crystal	symmetry	system	theory	remark	result
Cs3Li3In8Te6As6	P21/c	-	ML-r2SCAN+rVV10	-	G-modulus 15 GPa
Ba3P2F4	P2/c	interstitial F	ML-r2SCAN with HSE06 band edges	further charges may be stable	trap level E_t − E_v (1−/0) 0.3 eV
Ca3Nb6Ge2PbO24	P-1	Cl on O's site	ML-DFT-HSE06	further charges may be stable	trap level E_t − E_v (1−/0) 3.4 eV
intermetallic Ca2Cu3Zn2	C2/m, #12	-	ML-DFT-PBEsol	-	ρ(300 K) 13 μΩ cm